Within ML-r²SCAN, I₂Rh₄GeSi (P4/mmm) is found to have a spectral width of the indefinite-permittivity range of 0.007 eV.
Within ML-r²SCAN, Y₂Ru₂Si₂N (C2/m) is found to have a spectral width of the indefinite-permittivity range of 0.000 eV.
La2Ga5Sn4Ir3Pd2 (Fmmm) was studied in ML-r²SCAN, where its spectral width of the indefinite-permittivity range equals 0.000 eV.
Within ML-r²SCAN, Ba₂ScY₉ (R3̄m) is found to have a spectral width of the indefinite-permittivity range of 0.000 eV.
Within ML-r²SCAN, MnFeSn (P3̄m1) is found to have a spectral width of the indefinite-permittivity range of 0.000 eV.
Ta₂MgZn₅B₂ (P4/mbm) was studied in ML-r²SCAN, where its spectral width of the indefinite-permittivity range equals 0.000 eV.
Within ML-r²SCAN, Ba₂Pd₆PB (R3̄m) is found to have a spectral width of the indefinite-permittivity range of 0.000 eV.
ZrPt₃Zn₂ (P6/mmm) was studied in ML-r²SCAN, where its spectral width of the indefinite-permittivity range equals 0.000 eV.
Hf₆Ni₂Au (Immm) was studied in ML-r²SCAN, where its spectral width of the indefinite-permittivity range equals 0.000 eV.
Ca4Al2N (Cmmm) was studied in ML-r²SCAN, where its spectral width of the indefinite-permittivity range equals 0.190 eV.
PtPd₂Zn₂ (Cmmm) was studied in ML-r²SCAN, where its spectral width of the indefinite-permittivity range equals 0.000 eV.
MgGa₂Rh₂ (P4/mbm) was studied in ML-r²SCAN, where its spectral width of the indefinite-permittivity range equals 0.000 eV.